Machine-learning estimates, not calculations

With ML-predicted r²SCAN+rVV10, we obtain for ThP(100) [Fm-3m] covered by YSi2(10-11) [P6/mmm] a work of separation of 1.22 J/m².